formula & symmetry & case & method & remark & result \\
\hline
monoclinic Rh8V2Ir & C2/m & - & ML-DFT (r2SCAN) & - & formation energy per atom -0.3 eV/atom \\
tetragonal Al4Sb3P & I-42m & evaluated at temperature T = 300 K & ML-r²SCAN+rVV10 & - & phonon thermal conductivity of the isotopically pure crystal 35 W/(m K) \\
monoclinic Gd2TiO5 & P21/c & - & ML-r²SCAN and HSE06 & - & electronic contribution to the dielectric constant 3.8 \\
trigonal Ni2Ga3 & P-3m1 & - & ML-DFT (r2SCAN) & - & electrical resistivity at 300 K 8 μΩ-cm \\
monolayer phosphorene in contact with Mo (110) & - & - & ML-r²SCAN+rVV10 with HSE06 band edges & this method failed a lab check & electron injection barrier 0.6 eV \\
monoclinic SnGeO3 & C2/c & - & ML-TASK & - & estimated energy gap 2.8 eV \\
Tl (0001) bonded to spinel-type MgGa2O4 (001) & - & - & ML-r²SCAN+rVV10 & this method failed a lab check & ideal work of separation (W_sep) 0.5 J/m² \\
rhombohedral Na3SmBr6 & R-3 & - & ML-r²SCAN+rVV10 & - & formation energy per atom -1.9 eV/atom \\
amorphous GeBaSiLaON (21.3 at.% Ge, 6.7 at.% Ba, 5.6 at.% Si, 3.7 at.% La, 55 at.% O and 7.5 at.% N) & - & - & ML-r²SCAN with HSE06's shift & a learned potential made the glass; this method failed a lab check & estimated Tauc gap 4.4 eV \\
cubic NaF (100)/cubic C (110) heterostructure & - & - & ML-r²SCAN+rVV10 with HSE06 band edges & - & valence band offset ΔEv (positive if lower in C) -1.7 eV \\
Ca-doped Al at 500 K & - & - & ML-DFT (r2SCAN) & - & GB segregation free energy -1.1 eV \\
amorphous tantalum magnesium aluminum silicon oxide (Ta0.46Mg0.27Al0.21Si0.06O1.855) & - & - & ML-DFT (r2SCAN) & a learned potential made the glass & formation energy E_f -3.0 eV/atom \\